Machine-learning estimates, not calculations

compound; functional; remark; work of separation [J/m²]
Fm-3m Co(100) on P6/mmm YB2(10-11); ML-r2SCAN+rVV10; -; 3.58
NbIr3(111) on top of MnPt(101); ML-r2SCAN+rVV10; -; 4.83
TiW(100) [bcc (100)] on top of FePt(001); ML-r2SCAN+rVV10; -; 5.15
Rh(100) on top of NdS2(100); ML-r2SCAN+rVV10; this method failed a lab check: work of separation; 2.4
P-31m Li2ZrF6(10-10) on Pnma Ca2Sn(100); ML-r2SCAN+rVV10; -; 0.65
CuSe2(010) on top of HfO2(011) [Pbca]; ML-r2SCAN+rVV10; this method failed a lab check: work of separation; 0.61
ZrPtGe(001) on top of VH2(111); ML-r2SCAN+rVV10; -; 2.44
TaMoN(001) on top of TiO2(100) [P4_2/mnm]; ML-r2SCAN+rVV10; this method failed a lab check: work of separation; 1.86